{"formula": "a-Ga6Ge9Sb15Te70", "xc": "ML-r²SCAN+rVV10", "remark": "a learned potential made the glass", "formation energy [eV/atom]": 0.00}